Estimated by a model fitted to DFT

surrogate HSE gives antimony diffusing interstitially in corundum aluminium oxide in No. 167 (charge state +3) a migration barrier of 3.15 eV.
ML-estimated HSE gives Cl on Si's site next to Ta on Si's site in diamond cubic Si in Fd-3m (remark: shallow levels aren't counted) a transition level below conduction band (+1/0) of 0.45 eV.
ML-predicted HSE predicts that the strontium-copper pair (Sr$_{Ti}$–Cu$_{i}$) in anatase (titania) has a binding energy (positive if they attract) (Sr_Ti(-2) + Cu_i(+1) → Sr_Ti–Cu_i(-1)) of 0.29 eV.
ML-estimated HSE predicts that Ti migration by the interstitial mechanism in BeO in P63mc (wurtzite, charge +3) has a migration barrier of 1.94 eV.
estimated HSE predicts that the yttrium-chromium pair (Y$_{Si}$–Cr$_{i}$) in beta-silicon nitride in No. 176 has a binding energy (positive if they attract) (Y_Si(-1) + Cr_i(+1) → Y_Si–Cr_i(0)) of 1.09 eV.
ML-predicted HSE gives the fluorine-copper pair (F$_{C}$–Cu$_{i}$) in 4H-silicon carbide (remark: shallow levels aren't counted) a transition level below conduction band (+1/0) of 1.06 eV.
estimated HSE predicts that the carbon-sulfur pair (C$_{Se}$–S$_{Se}$) in zinc(II) selenide has a binding energy (positive if they attract) (C_Se(0) + S_Se(0) → C_Se–S_Se(0)) of 0.24 eV.
estimated HSE predicts that the carbon-phosphorus pair (C$_{Ge}$–P$_{Ge}$) in rutile germanium oxide has a binding energy (positive if they attract) (C_Ge(+1) + P_Ge(+1) → C_Ge–P_Ge(+2)) of 0.4 eV.
estimated HSE gives Bi on Ge's site next to Ti on Ge's site in diamond-cubic Ge in Fd-3m a binding energy (positive if they attract) (Bi_Ge(+1) + Ti_Ge(0) → Bi_Ge–Ti_Ge(+1)) of 0.14 eV.
ML-estimated r²SCAN predicts that vacancy-mediated antimony diffusion on the ruthenium sublattice in ruthenium metal has a migration barrier of 2.47 eV.
ML-estimated HSE gives the arsenic-magnesium pair (As$_{O}$–Mg$_{Sr}$) in antiferrodistortive strontium titanium oxide a binding energy (positive if they attract) (Fermi level at the host's own trapped hole's level) of 1.03 eV.
surrogate HSE predicts that the potassium-chlorine pair (K$_{Al}$–Cl$_{i}$) in aluminum nitride (remark: shallow levels aren't counted) has a transition level below conduction band (+1/0) of 4.38 eV.
ML-predicted HSE gives the arsenic-fluorine pair (As$_{O}$–F$_{O}$) in β-gallia a binding energy (positive if they attract) (between neutral defects) of 2.27 eV.
surrogate HSE gives the iron-copper pair (Fe$_{Hf}$–Cu$_{i}$) in monoclinic hafnium dioxide in No. 14 (remark: shallow levels aren't counted) a transition level above valence band (+1/0) of 2.58 eV.
surrogate HSE predicts that the beryllium-fluorine pair (Be$_{B}$–F$_{i}$) in cubic boron arsenide in No. 216 (remark: shallow levels aren't counted) has a transition level below conduction band (0/-2) of 0.73 eV.
estimated HSE gives As on Ga's site next to Ga on Zn's site in InGaZnO4 in P2/m (an ordered alloy) (remark: shallow levels aren't counted) a transition level above valence band (+3/+1) of 2.31 eV.
ML-estimated HSE gives indium diffusing interstitially in tetragonal zirconium oxide in No. 137 (charge state +3) a migration barrier of 2.17 eV.
ML-estimated HSE predicts that F on Te's site next to interstitial Be in ZnTe in F-43m (remark: shallow levels aren't counted) has a transition level above valence band (+1/-1) of 1.74 eV.
surrogate HSE gives Hf on Al's site next to Ti on Al's site in rhombohedral LaAlO3 in R-3c (remark: shallow levels aren't counted) a transition level below conduction band (+2/+1) of 1.45 eV.
estimated HSE predicts that the antimony-hydrogen pair (Sb$_{Si}$–H$_{i}$) in α-quartz silicon dioxide has a binding energy (positive if they attract) (Fermi level at the conduction band's bottom) of -0.19 eV.
surrogate HSE gives the germanium-lithium pair (Ge$_{Ga}$–Li$_{i}$) in gallium(III) nitride a binding energy (positive if they attract) (Fermi level at mid-gap) of -0.48 eV.
ML-predicted HSE gives the indium–vacancy pair (In$_{C}$–V$_{C}$) in carbon in No. 227 a binding energy (positive if they attract) (In_C(-1) + v_C(-1) → In_C–v_C(-2)) of 8.04 eV.
estimated HSE gives the zinc-fluorine pair (Zn$_{Mo}$–F$_{i}$) in 2H-molybdenum(IV) sulfide in No. 194 a binding energy (positive if they attract) (Zn_Mo(0) + F_i(-1) + h⁺ → Zn_Mo–F_i(0)) of 0.6 eV.
ML-r²SCAN predicts that vacancy-mediated sulfur diffusion on the oxygen sublattice in bixbyite yttrium(III) oxide in No. 206 (charge state 0) has a migration barrier of 2.95 eV.